{"formula": "a-Te-Ge-Sb-S (35 at.% Ge, 10 at.% Sb and 4 at.% S, balance Te)", "xc": "ML-r²SCAN+rVV10", "remark": "a learned potential made the glass", "density [g/cc]": 5.48}
{"formula": "amorphous boron phosphorus calcium oxide (Ca/(B+P+Ca) = 0.25, P/(B+P+Ca) = 0.24)", "xc": "ML-r²SCAN+rVV10", "remark": "a learned potential made the glass", "density [g/cc]": 2.53}